## Nb6NiRu5 in C2/m
ML-r2SCAN meta-GGA results
predicted VBM–CBM gap: 0.00 eV

## Ag2CdSiTeSe3 in Cm, Mo-on-Cd substitution (Mo_Cd), at the chemical potential limit most favorable to the defect
ML-r2SCAN+rVV10 with HSE06 band edges results
remark: further charges may be stable
formation energy with the Fermi level at midgap: 2.09 eV

## Sn(100) on Pt2Si(101) (ThH2 structure)
ML-r2SCAN+rVV10 results
remark: this method failed a lab check
work of separation W_sep: 1.93 J m-2

## ruthenium diboride/zinc oxide (0001) Schottky junction
ML-r2SCAN with HSE06 band edges results
remark: this method failed a lab check
Schottky barrier Φn: -0.71 eV

## YNbAsO in P4/nmm
ML-r2SCAN meta-GGA results
formation enthalpy: -2.08 eV atom⁻¹

## hafnium triselenide (101)/strontium cyanamide (01-12) heterostructure
ML-r2SCAN+rVV10 with HSE06 band edges results
ΔEv (film relative to the substrate): 0.89 eV

## Mg2Ga2Te5 in P-3m1
ML-r2SCAN+rVV10 results
lattice contribution to the thermal conductivity at 300 K (directional average, single isotope per element, r2SCAN + BTE): 2.73 W/(m K)

## amorphous Si65Al35 oxynitride with 11% N
ML-r2SCAN+rVV10 results
remark: a learned potential made the glass
Young's modulus E: 101 GPa

## amorphous Ga41Si34Ge19Zn6 oxide
ML-r2SCAN+rVV10 results
remark: a learned potential made the glass
formation energy E_f: -2.24 eV atom⁻¹

## crystalline NbTaC2/hafnium silicate interface
ML-r2SCAN meta-GGA results
remark: a learned potential made the glass
rigid work of separation: 1.18 J m-2

## magnesium antimonate (MgSb2O6) in P3m1, vacant Sb site (Va_Sb)
ML-r2SCAN with HSE06 band edges results
remark: further charges may be stable
E(-/0) - E_VBM: 2.24 eV

## SrTe in Fm-3m, Fe on Sr's site
ML-HSE06 hybrid DFT results
remark: further charges may be stable
E(-/0) - E_VBM: 1.87 eV

## Hg2Nb2O7 in Cmc21, Nb and Hg on each other's sites, charge: 0
ML-r2SCAN meta-GGA results
ΔE for site exchange of a nearby atom pair: 1.99 eV

## Ba3Bi2WO9 in P6_3/mmc
ML-r2SCAN meta-GGA results
mh*: 0.72 m_e

## titanium monotelluride (TiTe) in P6_3/mmc, vacancy-mediated Ti self-diffusion, path: the easiest
ML-r2SCAN on a learned potential's paths results
activation barrier for hopping: 1.60 eV

## Sr2CaSnSe4 in P2/m, (10-2) surface
ML-r2SCAN+rVV10 results
specific surface energy: 0.49 J m-2